All values below are estimates from a machine-learned model of what the named method would give, not calculations or measurements. Some random noise has been added.

According to ML-estimated HSE06, the binding energy (cost of moving the two defects far apart, all species neutral) for rutile GeO2 with the As_Ge substitutional defect sitting right next to substitutional Ru on the Ge site equals about 3.3 eV.
For one Sn atom in place of a host B atom with a single Li atom replacing B as its nearest neighbour in bulk hexagonal BN, we find the ML-estimated HSE06 neutral-pair binding energy to be about 4.80 eV.
The entry for a single O vacancy paired with As at a site normally held by Al at nearest-neighbour distance in LaAlO3 (R-3c) records the ML-estimated HSE06 defect-pair binding energy (all species neutral, positive for attraction) as 1.9 eV.
Density functional theory with ML-estimated HSE06 puts the binding energy (energy released when two neutral defects form a neutral pair) for 4H-SiC with N substituting for C sitting right next to O at an interstitial site at about 2.88 eV.
Note on the nearest-neighbour configuration of a single Se atom replacing S and C substituting for Zn in zinc-blende ZnS (remark: all defects neutral): pairwise binding energy with ML-estimated HSE06 is 1.1 eV.
Note that the ML-estimated HSE06 binding energy for the first-neighbour pair formed by Al on the Ga sublattice and an extra Zn atom between lattice sites in GaP (remark: all defects neutral) is 0.5 eV.
Evaluating the defect binding energy (pair and separate parts all uncharged, positive means bound) for one As atom in place of a host W atom immediately neighbouring Fe at a site normally held by W in WS2 (P63/mmc) with ML-estimated HSE06 gives 0.5 eV.
We report the ML-estimated HSE06 complex binding energy (sum of the two neutral formation energies minus that of the neutral pair) for the Pt-on-Hf substitution paired with the Zn_i defect at nearest-neighbour distance in hafnon, HfSiO4 as 7.2 eV.
When the nearest-neighbour configuration of H occupying one O site and the Cl interstitial in GeO2 (P3121) is treated with ML-estimated HSE06, the pair binding energy (energy of the isolated neutral defects minus that of the neutral pair) is 3.3 eV.
Next is interstitial vanadium as a nearest neighbour of P substituting for Te in ZnTe, where ML-estimated HSE06 puts the pair binding strength (energy by which the neutral pair lies below its separate neutral constituents) at 2.0 eV.
The pair stabilization energy (energy saved by combining two neutral defects into a neutral complex) obtained with ML-estimated HSE06 for zircon, ZrSiO4 with the W_i defect sitting right next to P at a site normally held by O is 4.72 eV.
The ML-estimated HSE06 value of the defect-defect binding energy for one F atom in an interstitial position next to interstitial Ru in GaAs (F-43m) (remark: all defects neutral) is 0.7 eV.
What does ML-estimated HSE06 give for the association energy (energy released on pairing, with all species neutral) of zinc-blende ZnTe containing substitutional As on the Zn site and the Re-on-Zn substitution as nearest neighbours? 0.83 eV.
Question: For the 1NN complex of P at a site normally held by N with an empty Ga lattice site in wurtzite GaN, what is the binding energy (energy released when two neutral defects form a neutral pair) in ML-estimated HSE06? Answer: 4.0 eV.
